Estimated by a model fitted to DFT

Formula & Theory & Ideal work of separation (W$_{sep}$) [J/m^2] \\
\hline
body-centered tetragonal In (101) covered by bcc Mo (110) & ML-predicted r2SCAN+rVV10 & 3.03 \\